# Learned estimates of DFT results

[ML-DFT-r2SCAN] tetragonal Ba2Bi3 [P4/mbm, no. 127]: bulk modulus = 31.8 GPa